## orthorhombic Rh2BiO4 [Pnma]
ML-r2SCAN+U results
mean sound speed: 3.03 km/s

## orthorhombic TaNbTlCl7O2 [Cmcm]
ML-r2SCAN+U+rVV10 results
mean sound speed: 1.93 km/s

## ZrAg3Ga [Cm]
ML-r2SCAN results
mean sound speed: 2.05 km/s

## trigonal Ba3MnTe2O9 [P-3m1]
ML-r2SCAN results
mean sound speed: 3.61 km/s

## rhombohedral NdGa4AgGe2IrPd2 [R-3m]
ML-r2SCAN results
mean sound speed: 2.26 km/s

## tetragonal Sc3HfRh4 [P4/mmm]
ML-r2SCAN results
mean sound speed: 2.42 km/s

## KDySe2 [R-3m]
ML-r2SCAN+rVV10 results
mean sound speed: 2.55 km/s

## Nb2Pd [Pbcn]
ML-r2SCAN results
mean sound speed: 2.84 km/s

## tetragonal MgThIr2 [P4/mmm]
ML-r2SCAN results
mean sound speed: 2.12 km/s

## orthorhombic NbCo6Sr5 [Cmmm]
ML-r2SCAN results
mean sound speed: 2.34 km/s

## orthorhombic TiRhZn [Cmcm]
ML-r2SCAN results
mean sound speed: 3.18 km/s

## NiPS4 [P-1]
ML-r2SCAN+rVV10 results
mean sound speed: 2.00 km/s

## orthorhombic Ra7Sr7Zr2Nb14O43 [Pmc21]
ML-r2SCAN results
mean sound speed: 4.06 km/s

## rhombohedral Na2Ga5Ge3 [R-3]
ML-r2SCAN results
mean sound speed: 2.58 km/s

## tetragonal Y2Sc3PdSi4 [P-4m2]
ML-r2SCAN results
mean sound speed: 3.97 km/s

## hexagonal Ca2NbTl4GeSe12 [P63/mmc]
ML-r2SCAN+rVV10 results
mean sound speed: 1.59 km/s

## Sr2Ni4ZnGa3 [P-4m2]
ML-r2SCAN results
mean sound speed: 2.14 km/s

## La12CoSn4IrPb4 [P-4m2]
ML-r2SCAN+rVV10 results
mean sound speed: 2.01 km/s

## tetragonal ZnRhSn [P4/nmm]
ML-r2SCAN results
mean sound speed: 2.27 km/s

## trigonal NiAlIrO6 [P-31c]
ML-r2SCAN+U results
mean sound speed: 3.93 km/s

## hexagonal CuN3Ge2 [P6/mmm]
ML-r2SCAN results
mean sound speed: 3.98 km/s

## Zn3CoSnGe2Pt12 [C2/m]
ML-r2SCAN results
mean sound speed: 2.26 km/s

## monoclinic MnNb2Se4 [C2/m]
ML-r2SCAN results
mean sound speed: 2.82 km/s

## RuNb2Se4 [P-1]
ML-r2SCAN results
mean sound speed: 2.73 km/s

## Zr2WTe6 [C2/m]
ML-r2SCAN+rVV10 results
mean sound speed: 1.79 km/s

## triclinic SrMg5Sc3Ga7 [P-1]
ML-r2SCAN results
mean sound speed: 3.20 km/s

## triclinic Mg2Cr6Pb2O21 [P-1]
ML-r2SCAN+U results
mean sound speed: 2.78 km/s

## trigonal Sc2Al9V4IrRh [P3m1]
ML-r2SCAN results
mean sound speed: 4.31 km/s

## rhombohedral Ta2Mn3Si [R-3m]
ML-r2SCAN results
mean sound speed: 3.83 km/s

## rhombohedral AuZnPd2 [R-3m]
ML-r2SCAN results
mean sound speed: 2.06 km/s

## tetragonal La5Zn2Ni2Au [P4/mmm]
ML-r2SCAN results
mean sound speed: 1.69 km/s

## trigonal SrLa3Cu4 [P3m1]
ML-r2SCAN+rVV10 results
mean sound speed: 1.57 km/s